Read every value below as a machine-learned estimate of what the stated method would give, not as a calculation or measurement. Some random noise has been added.

With exchange and correlation described by ML-predicted r2SCAN+rVV10, the relaxed interfacial work of separation for a layer of Au(001) on a substrate of bixbyite-type Sc2O3(110) with 1.3e15 atoms/cm² of O sandwiched between them (remark: this method failed a lab check: a work of adhesion's change between two substrates) is 1.1 J/m2.
Density functional theory with ML-predicted r2SCAN+rVV10 puts the separation energy per unit area (after relaxation, impurity kept on the side that minimizes the energy) for Cd(0001) on HfC(001) (rock salt structure) with 2.8e14 N atoms per square centimetre trapped beneath the film (remark: this method has passed no lab check, and failed one on pairs that react) at 1.44 J/m².
The table lists the ML-predicted r2SCAN+rVV10 work of separation (relaxed, with the impurity staying on whichever surface gives the lower energy) for the Zn(0001)/LiGaO2(100) (β-NaFeO2 structure) interface after the addition of B at a dose of 1.2e15 cm^-2 (remark: this method failed a lab check: a work of adhesion's change between two substrates) as 1.3 J/m2.
At the ML-predicted r2SCAN+rVV10 level, the impurity-modified work of separation for the Nb(110)/TiAl-ended antiperovskite-type Ti3AlN(111) interface with a sheet density of 4.0e14 H atoms per cm² (remark: this method has passed no lab check, and failed one on pairs that react) is 4.1 J/m2.
We consider the Pd(111)/HfO2(101) (tetragonal zirconia structure) stack with O at 0.14 monolayer coverage between the layers (remark: this method failed a lab check: a work of adhesion's change between two substrates), for which the ML-predicted r2SCAN+rVV10 work of adhesion (energy per area to part the interface into relaxed surfaces, leaving the impurity where the energy is lower) is 1.42 J/m2.
System: the Ru(0001)/rutile-type RuO2(110) junction incorporating 1.2e15 H atoms per square centimetre (remark: not checked against measurements); functional: ML-predicted r2SCAN; interfacial work of separation (both surfaces relaxed, impurity retained by the one that binds it more strongly): 0.8 J/m2.
